Machine-learning estimates, not calculations

{"formula": "4H-SiC", "case": "Li_i-Ti_Si associate", "xc": "ML-estimated HSE06", "remark": "shallow levels aren't counted", "(+1/0) donor level above the valence band [eV]": 2.36}
{"formula": "α-Al2O3", "sg": "R-3c", "case": "Na_i-As_O associate", "xc": "ML-predicted HSE06", "remark": "shallow levels aren't counted", "(+4/+3) transition level above the valence band [eV]": 1.14}